Machine-learning estimates, not calculations

diamond cubic Si, Fe interstitial complexed with a Te substitutional; estimated HSE06 (remark: shallow levels aren't counted); donor level (1+/0) above Ev: 0.89 eV
Ge-I, Sb substitutional complexed with a C substitutional; estimated HSE06 (remark: shallow levels aren't counted); donor level (1+/0) above Ev: 0.64 eV
zircon-type HfSiO4, C interstitial complexed with Ti on the Hf site; ML-HSE06 (remark: shallow levels aren't counted); acceptor ionization energy (0/1-): 3.98 eV
wurtzite AlN [P63mc], Mg on Al's site next to Nb on Al's site; estimated HSE06 (remark: shallow levels aren't counted); donor level (1+/0) above Ev: 3.49 eV
β-Ga2O3 [C2/m], Ba on Ga's site next to Mg on Ga's site; ML-estimated HSE06 (remark: shallow levels aren't counted); acceptor ionization energy (0/1-): 1.43 eV
monoclinic HfO2 [P21/c], Hf on O's site next to Ti on Hf's site; estimated HSE06 (remark: shallow levels aren't counted); transition level (6+/4+) above Ev: 2.13 eV
A-La2O3, Zr on the La site complexed with Lu on the La site; ML-estimated HSE06 (remark: shallow levels aren't counted); transition level (1+/1-) above Ev: 4.79 eV
zinc-blende GaP, Li interstitial complexed with S on the P site; ML-estimated HSE06 (remark: shallow levels aren't counted); transition level (2+/0) above Ev: 2.05 eV
sinoite (Si2N2O), Be interstitial complexed with F on the N site; ML-HSE06 (remark: shallow levels aren't counted); double acceptor level (1-/2-) above Ev: 5.76 eV
ZrHfO4 [No. 7], O interstitial complexed with N on the O site, ordered alloy; ML-estimated HSE06 (remark: shallow levels aren't counted); double donor level (2+/1+) above Ev: 1.97 eV
alpha-quartz SiO2 [P3221], vacancy of O next to interstitial Li; ML-estimated HSE06 (remark: shallow levels aren't counted); transition level (3+/1+) above Ev: 1.69 eV
monoclinic ZrO2 [P21/c], N on O's site next to interstitial Co; ML-predicted HSE06 (remark: shallow levels aren't counted); transition level (7+/6+) above Ev: 0.58 eV
alpha-Al2O3 [R-3c], F on O's site next to Li on Al's site; estimated HSE06 (remark: shallow levels aren't counted); double donor level (2+/1+) above Ev: 0.31 eV
beta-Si3N4 [P63/m], In on Si's site next to a vacancy of Si; ML-predicted HSE06 (remark: shallow levels aren't counted); transition level (3-/4-) above Ev: 3.58 eV
wurtzite ZnO [No. 186], Ni interstitial complexed with Ga on the O site; ML-predicted HSE06 (remark: shallow levels aren't counted); transition level (5+/4+) above Ev: 0.26 eV
c-In2O3, H interstitial complexed with S on the O site; surrogate HSE06 (remark: shallow levels aren't counted); transition level (5+/3+) above Ev: 0.53 eV
ZnGaInO4 [No. 10], Zn antisite on the Ga site complexed with Sr on the Zn site, ordered alloy; ML-predicted HSE06 (remark: shallow levels aren't counted); acceptor ionization energy (0/1-): 0.74 eV
cuprite (Cu2O), Ta on the Cu site complexed with Hf on the Cu site; surrogate HSE06 (remark: shallow levels aren't counted); double donor level (2+/1+) above Ev: 0.88 eV
cubic Sc2O3 [No. 206], Sc vacancy complexed with Fe on the Sc site; ML-predicted HSE06 (remark: shallow levels aren't counted); donor level (1+/0) above Ev: 1.09 eV
molybdenite (MoS2) [No. 194], H interstitial complexed with Ge on the Mo site; estimated HSE06 (remark: shallow levels aren't counted); acceptor ionization energy (0/1-): 0.09 eV
4H-SiC [P63mc], Mg on C's site next to vanadium (V, which isn't a vacancy) on C's site; ML-HSE06 (remark: shallow levels aren't counted); triple donor level (3+/2+) above Ev: 0.17 eV
diamond (C), H substitutional complexed with an Al substitutional; ML-estimated HSE06 (remark: shallow levels aren't counted); double acceptor level (1-/2-) above Ev: 2.57 eV
wurtzite GaN [No. 186], Cl interstitial complexed with Nb on the Ga site; ML-estimated HSE06 (remark: shallow levels aren't counted); triple donor level (3+/2+) above Ev: 1.3 eV
zinc-blende GaAs, S on the As site complexed with Re on the Ga site; ML-predicted HSE06 (remark: shallow levels aren't counted); double donor level (2+/1+) above Ev: 0.12 eV